Calculated results with some random noise added

Q: What does approximate DFT-HSE06 give for the Cu_{i}–Si_{Hf} pair in baddeleyite-type HfO2?
A: The ε(-/0) − E_v is 4.64 eV.

Q: What does approximate DFT-HSE06 give for the V_{O}–Y_{Al} pair in sapphire (Al2O3)?
A: The ε(2-/-) − E_v is 7.74 eV.

Q: What does approximate DFT-HSE06 give for interstitial Na in alpha-quartz SiO2 (P3221) (remark: the host may rearrange around Na_i(-1))?
A: The ε(-/+) − E_v is 7.2 eV.